Approximate values from a learned model for possibly hypothetical materials.

orthorhombic K3In2Sb3 [Cmcm] | ML-DFT (r2SCAN) | elastic shear modulus: 11.4 GPa
monoclinic Sr3ScBi3 [C2/m] | ML-r2SCAN+rVV10 | elastic shear modulus: 14.5 GPa
tetragonal Ti3Ni4As4 [I-42m] | ML-DFT (r2SCAN) | elastic shear modulus: 73 GPa
orthorhombic ErBiI6 [Amm2] | ML-r2SCAN+rVV10 | elastic shear modulus: 7.8 GPa